Machine-learning estimates, not calculations

In(101)/MgF2(100) stack by ML-estimated r2SCAN+rVV10 (remark: this method failed a lab check: a work of adhesion's change between two substrates) → ideal work of separation (W_sep) 0.26 J m-2
Pt3Sn(111)/Ta2O5(110) stack by ML-estimated r2SCAN+rVV10 (remark: this method failed a lab check: a work of adhesion's change between two substrates) → ideal work of separation (W_sep) 1.05 J m-2
P4/mmm NbIr(110) on I4/mmm TiH2(112) by ML-estimated r2SCAN+rVV10 → separation work 3.34 J m-2
BaAg2(011) [Imma]/W2B(101) [I4/mcm] interface by ML-estimated r2SCAN+rVV10 → separation work 2.06 J m-2
SrPd5(10-10) [P6/mmm]/Ru(0001) [P6_3/mmc] interface by ML-estimated r2SCAN+rVV10 → separation work 3.66 J m-2
LaRh(010) [Cmcm]/InP(100) [F-43m] interface by ML-estimated r2SCAN+rVV10 (remark: this method failed a lab check: work of separation) → separation work 2.83 J m-2
Sr(0001) [P6_3/mmc]/SrCuAs(0001) [P6_3/mmc] interface by ML-estimated r2SCAN+rVV10 (remark: this method failed a lab check: work of separation) → separation work 1.05 J m-2
Lu(10-11) [P6_3/mmc]/Rb2PtCl6(111) [Fm-3m] interface by ML-estimated r2SCAN+rVV10 (remark: this method failed a lab check: work of separation) → separation work 2.65 J m-2
P63/mmc Ru(10-10) on R-3m RbNdS2(10-14) by ML-estimated r2SCAN+rVV10 (remark: this method failed a lab check: work of separation) → separation work 1.67 J m-2
PdSi(011) [Pnma]/Th3N4(0001) [R-3m] interface by ML-estimated r2SCAN+rVV10 (remark: this method failed a lab check: work of separation) → separation work 2.05 J m-2
Hf(0001) [P6_3/mmc]/Ga2AsP(112) [P-4m2] [zincblende (110)] interface by ML-estimated r2SCAN+rVV10 (remark: this method failed a lab check: work of separation) → separation work 2.86 J m-2
Nb(110) on Pd2Si(11−21) (Fe2P structure) by ML-estimated r2SCAN+rVV10 (remark: this method has passed no lab check, and failed one on pairs that react) → ideal work of separation (W_sep) 3.75 J m-2